These calculated values have been blurred a little, so none is exact

Crystal; Space group; Case; Method; Remark; Result
monoclinic HfO2; -; C_O-S_O complex; approximate HSE06; a level of C_O–S_O may be missing; reaction energy gain for C_O(-2) + S_O(0) → C_O–S_O(-2) 0.28 eV
wurtzite ZnO; -; Cd(Zn) diffusing via V(Zn) in the -2 charge state; approximate r2SCAN; -; kinetic barrier to long-range diffusion (in all three dimensions) 1.14 eV
wurtzite AlN; P63mc; S on N's site next to S on N's site; approximate HSE06; -; association energy for S_N(+1) + S_N(+1) → S_N–S_N(+2) -0.17 eV
orthorhombic Si2N2O; -; C on N's site next to P on Si's site; approximate HSE06; -; charge-neutral pair binding energy 4.4 eV